Rough figures, taken from calculations and perturbed at random

approximate HSE06 gives Mg substituting for Hf (MgHf) in monoclinic HfO$_2$ in P2$_1$/c (remark: the host may rearrange around Mg_Hf(+1)) a (+/0) level relative to the valence band maximum of 0.97 eV.